Within ML-DFT-r2SCAN, Zn2Cu13Si2Au4 [Cm, #8] is found to have a G of 39 GPa. Within ML-r²SCAN+U+rVV10, Mn5SnO8 [I-4m2, #119] is found to have a G of 38 GPa.